Neural-network predictions

film of orthorhombic CsO(010) on tetragonal Ca4As2O(001), coincidence cell 2
functional: ML-r2SCAN+rVV10 with HSE06 band edges
valence offset (film less substrate): -1.25 eV

P4/mbm RbAlF4(100) on P42/mnm MnF2(100)
functional: ML-r2SCAN+rVV10 with HSE06 band edges
valence offset (film less substrate): -3.46 eV

film of cubic ScPtSb(100) on cubic Si(110), coincidence cell 2
functional: ML-r2SCAN+rVV10 with HSE06 band edges
valence offset (film less substrate): 0.63 eV

film of trigonal AgScSe2(10-12) on orthorhombic LaAsTe(001)
functional: ML-r2SCAN+rVV10 with HSE06 band edges
valence offset (film less substrate): -0.57 eV

Fm-3m MgO(100) on I-4 ZnGa2Se4(001)
functional: ML-r2SCAN+rVV10 with HSE06 band edges
valence offset (film less substrate): -2.13 eV

P213 ZrOS(110) on F-43m ZnS(110)
functional: ML-r2SCAN+rVV10 with HSE06 band edges
valence offset (film less substrate): -0.53 eV

film of orthorhombic ZnCl2(010) on cubic LaP(100)
functional: ML-r2SCAN+rVV10 with HSE06 band edges
valence offset (film less substrate): -3.36 eV

film of hexagonal WS2(0001) on hexagonal SrAgP(10-10)
functional: ML-r2SCAN+rVV10 with HSE06 band edges
valence offset (film less substrate): -1.27 eV

film of tetragonal MnO2(100) on cubic PbSe(100)
functional: ML-r2SCAN+rVV10 with HSE06 band edges
valence offset (film less substrate): -1.78 eV

Pnma BiCuS2(001) on Pna21 MgSiN2(010)
functional: ML-r2SCAN+rVV10 with HSE06 band edges
valence offset (film less substrate): 1.08 eV

Pnma SrTa2O6(001) on R-3m Ba3Nb2O8(01-12)
functional: ML-r2SCAN+rVV10 with HSE06 band edges
valence offset (film less substrate): 0.04 eV

film of cubic K2S(110) on rhombohedral Al2O3(0001)
functional: ML-r2SCAN+rVV10 with HSE06 band edges
valence offset (film less substrate): 2.33 eV

film of orthorhombic ZnGeN2(120) on cubic C(110)
functional: ML-r2SCAN+rVV10 with HSE06 band edges
valence offset (film less substrate): -0.58 eV

film of cubic BN(110) on cubic ScN(100)
functional: ML-r2SCAN+rVV10 with HSE06 band edges
valence offset (film less substrate): -2.14 eV

P4/nmm CaHCl(001) on F-43m SiC(100)
functional: ML-r2SCAN+rVV10 with HSE06 band edges
valence offset (film less substrate): -1.57 eV

film of cubic Lu2Sn2O7(110) on cubic Si(111)
functional: ML-r2SCAN+rVV10 with HSE06 band edges
valence offset (film less substrate): -2.86 eV

film of cubic CeO2(111) on tetragonal Bi2O2Se(101)
functional: ML-r2SCAN+rVV10 with HSE06 band edges
valence offset (film less substrate): -2.40 eV

Fm-3m CsF(100) on I-42m Cu2CdSiTe4(001)
functional: ML-r2SCAN+rVV10 with HSE06 band edges
valence offset (film less substrate): -3.71 eV

film of hexagonal PbI2(0001) on orthorhombic BaSiO3(001)
functional: ML-r2SCAN+rVV10 with HSE06 band edges
valence offset (film less substrate): 0.05 eV

film of cubic CaO(100) on orthorhombic LaYO3(100)
functional: ML-r2SCAN+rVV10 with HSE06 band edges
valence offset (film less substrate): 0.53 eV

Pmc21 AlGaN2(110) [wurtzite (10-10)] on I4/mmm Ba2ZnN2(001), fit 2
functional: ML-r2SCAN+rVV10 with HSE06 band edges
valence offset (film less substrate): -1.44 eV

film of tetragonal YVO4(100) on cubic NbRuSb(110)
functional: ML-r2SCAN+rVV10 with HSE06 band edges
valence offset (film less substrate): -3.72 eV

film of trigonal Li2ZrF6(10-11) on cubic ZrO2(111)
functional: ML-r2SCAN+rVV10 with HSE06 band edges
valence offset (film less substrate): -3.32 eV

film of rhombohedral NaBiO3(0001) on trigonal TiS2(0001)
functional: ML-r2SCAN+rVV10 with HSE06 band edges
valence offset (film less substrate): -1.42 eV

P42/ncm AuBr(001) on I-4 ZnGa2Se4(001)
functional: ML-r2SCAN+rVV10 with HSE06 band edges
valence offset (film less substrate): -0.46 eV

Pna21 MgGeN2(100) on Fm-3m K2Pt(111)
functional: ML-r2SCAN+rVV10 with HSE06 band edges
valence offset (film less substrate): -0.68 eV

film of tetragonal ZnF2(110) on orthorhombic Sr3P4(010)
functional: ML-r2SCAN+rVV10 with HSE06 band edges
valence offset (film less substrate): -4.85 eV

film of orthorhombic AlInN2(010) [wurtzite (10-10)] on tetragonal BaHCl(001)
functional: ML-r2SCAN+rVV10 with HSE06 band edges
valence offset (film less substrate): 0.81 eV

film of trigonal BaZnO2(01-12) on monoclinic ScAl3N4(010) [wurtzite (11-20)]
functional: ML-r2SCAN+rVV10 with HSE06 band edges
valence offset (film less substrate): -0.44 eV

film of tetragonal SnO(001) on rhombohedral NaYS2(10-14), coincidence cell 2
functional: ML-r2SCAN+rVV10 with HSE06 band edges
valence offset (film less substrate): 1.34 eV

film of monoclinic HfSe3(001) on TiO2(110) (P42/mnm), coincidence cell 3
functional: ML-r2SCAN+rVV10 with HSE06 band edges
valence offset (film less substrate): 2.34 eV

film of trigonal MgCl2(0001) on tetragonal Si3Ge(112) [diamond structure (110)], coincidence cell 2
functional: ML-r2SCAN+rVV10 with HSE06 band edges
valence offset (film less substrate): -3.87 eV